Surrogate-model predictions

compound & symmetry & case & theory & migration barrier [eV] \\
\hline
cubic GaSb & No. 216 & Ca interstitial migration, zinc-blende, doubly positive & ML-estimated r²SCAN & 1.27 \\
LaAlO3 & R-3c & W migration by the interstitial mechanism, rhombohedral, charge +6 & ML-HSE06 & 3.91 \\
cubic GaP & No. 216 & Ru interstitial migration, zinc-blende, doubly positive & ML-r²SCAN & 1.32 \\
cubic CSi & No. 216 & Sn interstitial migration, 3C, net charge 0 & estimated HSE06 & 2.3 \\
cubic SZn & No. 216 & Al interstitial migration, zinc-blende, triply positive & ML-HSE06 & 1.57 \\
cubic Al & No. 225 & diffusion of Al-site Ti via Al vacancies, fcc & surrogate r²SCAN & 1.52 \\
tetragonal O$_2$Ti & No. 136 & diffusion of Ti-site Be via Ti vacancies, rutile, net charge -6 & ML-r²SCAN & 1.48 \\
C & Fd-3m & Cr migration by the interstitial mechanism, diamond-cubic, charge 0 & ML-estimated r²SCAN & 2.31 \\
tetragonal O$_2$Zr & No. 137 & N interstitial migration, tetragonal, singly positive & ML-estimated HSE06 & 1.46 \\
cubic SeZn & No. 216 & As interstitial migration, zinc-blende, singly negative & estimated r²SCAN & 0.65 \\
hexagonal GaN & No. 186 & diffusion of Ga-site Ta via Ga vacancies, wurtzite, doubly negative & ML-estimated HSE06 & 2.49 \\
cubic TeZn & No. 216 & Ge interstitial migration, zinc-blende, doubly positive & ML-predicted r²SCAN & 0.89 \\